According to ML-r²SCAN, tetragonal Fr2OsO6H4 in No. 139 has an electron band mass of 2.7 m_e.
At the ML-r²SCAN level, ZnSbO2Br in P21/m shows an electron band mass of 0.7 m_e.
According to ML-r²SCAN, triclinic W5CrY36O72 in No. 2 has an electron band mass of 21 m_e.
According to ML-r2SCAN+rVV10, triclinic C4H7Cl7O4 in No. 2 has an electron band mass of 7 m_e.
According to ML-r2SCAN+rVV10, Hg3GeTe2F6 in P-3m1 has an electron band mass of 0.5 m_e.
According to ML-HSE06 with spin-orbit coupling where it matters, over all directions, BaGeS3 in Ibam has an electron band mass of 0.7 m_e.
According to ML-r2SCAN+rVV10, monoclinic Cs3AsO3Se in No. 11 has an electron band mass of 0.5 m_e.
According to ML-r²SCAN, orthorhombic Y2LiNaS4 in No. 74 has an electron band mass of 0.5 m_e.